# ML estimates (not calculations)

* Y4CAsSe2 [P2/m]: ML-r2SCAN meta-GGA elastic stiffness C12 47 GPa
* Zr10Sc10Ti5Zn6In9 [Amm2]: ML-r2SCAN meta-GGA lowest unscreened intraband plasma energy over electric-field directions 1.32 eV
* Rb3SbO3 [I-43m], Se on Sb's site: ML-HSE06 hybrid DFT (remark: further charges may be stable) (+/0) level's depth below the conduction band minimum 1.71 eV
* PbCu2(SeO3)2Br2 [Cmcm]: ML-r2SCAN shifted to the HSE06 gap E_onset (direct absorption, α = 10/μm) 3.36 eV
* amorphous Si53N43Ge4 oxide: ML-r2SCAN with HSE06's shift (remark: a learned potential made the glass; this method failed a lab check) index of refraction at 633 nm 1.635
* SrAu2GaSn [I-4m2]: ML-r2SCAN meta-GGA interband ε_2 at 1.5 eV 25.2
* a-Al2O3-ZrO2-HfO2-TeO2 (molar ratio 31.6:34.2:22.4:11.8): ML-r2SCAN with HSE06's shift (remark: a learned potential made the glass; this method failed a lab check) index of refraction at 633 nm 1.961
* Zn6In12PPd5 [R-3m]: ML-r2SCAN meta-GGA absorptive part ε_2 of the complex permittivity for 633 nm light 22.5